BaZn3Sn4O12 (Im-3), (110) surface, from the bulk band edges / ML-HSE06 / ionization energy: 7.81 eV